Calculated results with some random noise added

{"formula": "w-AlN", "case": "lithium in place of one aluminum atom next to sulfur replacing a nitrogen atom", "xc": "approximate HSE06", "binding energy for Li_Al(0) + S_N(+1) → Li_Al–S_N(+1) [eV]": 1.32}
{"formula": "Si-I", "case": "In on Si's site next to interstitial Na", "xc": "approximate HSE06", "binding energy (positive if they attract) (In_Si(-1) + Na_i(+1) → In_Si–Na_i(0)) [eV]": 0.89}
{"formula": "α-Al2O3", "case": "Ca atom occupying an Al site paired with a Zr_Al substitution", "xc": "approximate HSE06", "binding energy (positive if they attract) (Fermi level at the conduction band's bottom) [eV]": 0.09}
{"formula": "β-Ga2O3", "case": "lithium at a gallium site paired with zinc in place of one gallium atom", "xc": "approximate HSE06", "neutral complex dissociation energy [eV]": 1.15}